Estimates from a network trained on simulations for possibly hypothetical materials

CaPdF6(01-12) [R-3]/YScO3(001) [Pnma] heterojunction | ML-r²SCAN+rVV10 with HSE06 band edges | valence band step from YScO3 to CaPdF6: -2.35 eV
BaZrN2(001) [P4/nmm]/Al2TiO5(010) [Cmcm] heterojunction | ML-r²SCAN+rVV10 with HSE06 band edges | valence band step from Al2TiO5 to BaZrN2: 3.85 eV
BAs(110) [F-43m]/CuInS2(110) [I-42d] heterojunction, lattice match 2 | ML-r²SCAN+rVV10 with HSE06 band edges | valence band step from CuInS2 to BAs: 0.66 eV
BaF2(111) [Fm-3m]/Sr2NBr(10-14) [R-3m] heterojunction | ML-r²SCAN+rVV10 with HSE06 band edges | valence band step from Sr2NBr to BaF2: -5.63 eV
RbTmS2(0001) [R-3m]/PbCl2(100) [Pnma] heterojunction | ML-r²SCAN+rVV10 with HSE06 band edges (remark: 4f levels left out) | valence band step from PbCl2 to RbTmS2: 2.95 eV
LaAsTe(001) [Pnma]/NdGaO3(100) [Pnma] heterojunction | ML-r²SCAN+rVV10 with HSE06 band edges (remark: 4f levels left out) | valence band step from NdGaO3 to LaAsTe: 3.97 eV
YAlO3(100) [Pnma]/Si(110) [Fd-3m] heterojunction, lattice match 2 | ML-r²SCAN+rVV10 with HSE06 band edges | valence band step from Si to YAlO3: -4.45 eV
ZnS(110) [F-43m]/ZrS3(001) [P21/m] heterojunction, lattice match 2 | ML-r²SCAN+rVV10 with HSE06 band edges | valence band step from ZrS3 to ZnS: 0.07 eV
ZrCoBi(100) [F-43m]/CuAlO2(11-20) [P63/mmc] heterojunction | ML-r²SCAN+rVV10 with HSE06 band edges | valence band step from CuAlO2 to ZrCoBi: 1.32 eV
Sr2NBr(10-14) [R-3m]/CuGaSe2(103) [I-42d] heterojunction | ML-r²SCAN+rVV10 with HSE06 band edges | valence band step from CuGaSe2 to Sr2NBr: -0.14 eV
Cmc21 Si2N2O(110) on Immm CsS(101), fit 2 | ML-r²SCAN+rVV10 with HSE06 band edges | valence band step from CsS to Si2N2O: -1.62 eV
P4/nmm CaHI(001) on P21/m HfSe3(001) | ML-r²SCAN+rVV10 with HSE06 band edges | valence band step from HfSe3 to CaHI: -0.99 eV
LiBr(100) [Fm-3m]/GaN(10-10) [P63mc] heterojunction | ML-r²SCAN+rVV10 with HSE06 band edges | valence band step from GaN to LiBr: -1.02 eV
Sr2NI(11-20) [R-3m]/SrZrO3(100) [Pm-3m] heterojunction | ML-r²SCAN+rVV10 with HSE06 band edges | valence band step from SrZrO3 to Sr2NI: 1.93 eV
MgB9N(0001) [R-3m]/KDySe2(10-14) [R-3m] heterojunction | ML-r²SCAN+rVV10 with HSE06 band edges (remark: 4f levels left out) | valence band step from KDySe2 to MgB9N: 0.57 eV
CaMoO4(101) [I41/a]/ZnAl2S4(100) [Fd-3m] heterojunction | ML-r²SCAN+rVV10 with HSE06 band edges | valence band step from ZnAl2S4 to CaMoO4: -1.78 eV
Lu2O3(110) [Ia-3]/In2Ge2O7(110) [C2/m] heterojunction | ML-r²SCAN+rVV10 with HSE06 band edges | valence band step from In2Ge2O7 to Lu2O3: 0.84 eV
NdOCl(001) [P4/nmm]/HfZrO4(001) [P21] [ferroelectric hafnia (100)] heterojunction | ML-r²SCAN+rVV10 with HSE06 band edges (remark: 4f levels left out) | valence band step from HfZrO4 to NdOCl: 0.32 eV
InGaO3(10-12) [P63/mmc]/CsF(110) [Fm-3m] heterojunction | ML-r²SCAN+rVV10 with HSE06 band edges | valence band step from CsF to InGaO3: 0.25 eV
BP(110) [F-43m]/SiC2N4(110) [Pn-3m] heterojunction | ML-r²SCAN+rVV10 with HSE06 band edges | valence band step from SiC2N4 to BP: 1.70 eV
CdSnAs2(101) [I-42d]/InP(111)B [F-43m] heterojunction | ML-r²SCAN+rVV10 with HSE06 band edges | valence band step from InP to CdSnAs2: 0.35 eV
ZnS(110) [F-43m]/InPO4(011) [Cmcm] heterojunction | ML-r²SCAN+rVV10 with HSE06 band edges | valence band step from InPO4 to ZnS: 1.80 eV
AgAlSe2(101) [I-42d]/Ga2O3(100) [C2/m] heterojunction, lattice match 2 | ML-r²SCAN+rVV10 with HSE06 band edges | valence band step from Ga2O3 to AgAlSe2: 2.86 eV
KHoS2(0001) [R-3m]/BaSnO3(110) [Pm-3m] heterojunction | ML-r²SCAN+rVV10 with HSE06 band edges (remark: 4f levels left out) | valence band step from BaSnO3 to KHoS2: 2.77 eV